These calculated values have been blurred a little, so none is exact

Q: What does approximate HSE06 give for the Ga_Al-H_i complex in α-Al2O3 (space group R-3c) (remark: some electrons of Ga_Al–H_i(-2) may be the host's own)?
A: The depth of the -1/-2 level below the CBM is 0.5 eV.

Q: What does approximate HSE06 give for an empty Sr lattice site paired with the F-on-O substitution at nearest-neighbour distance in tetragonal SrTiO3 (remark: sensitive to the host's soft mode; the perfect host can distort, which the reference lacks; the host may rearrange around F_O–v_Sr(+2); a lower state of F_O–v_Sr(+2) may be missing)?
A: The transition level above valence band (+2/-1) is 0.04 eV.